Estimates from a network trained on simulations for materials that may not exist

| Compound | Theory | Remark | Threshold shift [V] |
|---|---|---|---|
| amorphous SiO2/HfO2 gate stack with 75% Be–25% Mg oxide dipole layer | ML-DFT-r2SCAN | a learned potential made the glass; this method failed a lab check; the HfO2 is largely crystalline | -0.029 |
| amorphous SiO2/HfO2 gate stack with 75% Dy–25% Gd oxide dipole layer | ML-DFT-r2SCAN | a learned potential made the glass; this method failed a lab check; the HfO2 is largely crystalline | -0.401 |
| amorphous SiO2/HfO2 with an oxide layer of 75% Mo and 25% Nd | ML-DFT-r2SCAN | a learned potential made the glass; this method failed a lab check; the HfO2 is largely crystalline | -0.337 |
| amorphous SiO2/HfO2 gate stack with 75% Bi–25% Mg oxide dipole layer | ML-DFT-r2SCAN | a learned potential made the glass; this method failed a lab check; the HfO2 is largely crystalline | -0.658 |